Within ML-r2SCAN+U, HfFeCu2F11 in Pna21 (remark: without LO-TO splitting) is found to have a highest-frequency Γ mode without LO–TO splitting of 662 1/cm.
Within ML-r2SCAN+rVV10, Ca2La6O4Br2·2H2O in P21/c, no. 14 (remark: without LO-TO splitting) is found to have a highest-frequency Γ mode without LO–TO splitting of 1207 1/cm.
CaMgGa6Se17 in P63/mmc, no. 194 was studied in ML-r2SCAN meta-GGA (remark: without LO-TO splitting), where its highest-frequency Γ mode without LO–TO splitting equals 320 1/cm.
Mg2Ga2Te5 in P-3m1, no. 164 was studied in ML-r2SCAN meta-GGA (remark: without LO-TO splitting), where its highest-frequency Γ mode without LO–TO splitting equals 278 1/cm.
Within ML-r2SCAN+rVV10, KCuTiSe3 in P4mm, no. 99 (remark: without LO-TO splitting) is found to have a highest-frequency Γ mode without LO–TO splitting of 310 1/cm.
C2H12F6N2O6P2Np2 in P-1, no. 2 was studied in ML-r2SCAN+rVV10 (remark: without LO-TO splitting), where its highest-frequency Γ mode without LO–TO splitting equals 3393 1/cm.
Within ML-r2SCAN meta-GGA, CdGaAsS in Pca21, no. 29 (remark: without LO-TO splitting) is found to have a highest-frequency Γ mode without LO–TO splitting of 314 1/cm.
Ba7Ge2Nb4O21 in Pmmn, no. 59 was studied in ML-r2SCAN meta-GGA (remark: without LO-TO splitting), where its highest-frequency Γ mode without LO–TO splitting equals 861 1/cm.
PdCuTeO6 in P-31c was studied in ML-r2SCAN meta-GGA (remark: without LO-TO splitting), where its highest-frequency Γ mode without LO–TO splitting equals 659 1/cm.
Within ML-r2SCAN meta-GGA, GdLu3Pd3O12 in P-1, no. 2 (remark: without LO-TO splitting) is found to have a highest-frequency Γ mode without LO–TO splitting of 669 1/cm.
Within ML-r2SCAN meta-GGA, SrZrV2O8 in C2/c (remark: without LO-TO splitting) is found to have a highest-frequency Γ mode without LO–TO splitting of 962 1/cm.
Within ML-HSE06 hybrid DFT, GdHfTaO6 in P212121, no. 19 (remark: without LO-TO splitting) is found to have a highest-frequency Γ mode without LO–TO splitting of 842 1/cm.
Within ML-r2SCAN meta-GGA, MgCd2Bi4Se8S in Fd-3m, no. 227 (remark: without LO-TO splitting) is found to have a highest-frequency Γ mode without LO–TO splitting of 250 1/cm.
Within ML-r2SCAN meta-GGA, Hf2ZrB6 in P31m, no. 157 (remark: without LO-TO splitting) is found to have a highest-frequency Γ mode without LO–TO splitting of 806 1/cm.
Tm2BeO4 in Pnma was studied in ML-r2SCAN meta-GGA (remark: without LO-TO splitting), where its highest-frequency Γ mode without LO–TO splitting equals 983 1/cm.
Within ML-r2SCAN meta-GGA, BaZr4N6 in C2221, no. 20 (remark: without LO-TO splitting) is found to have a highest-frequency Γ mode without LO–TO splitting of 742 1/cm.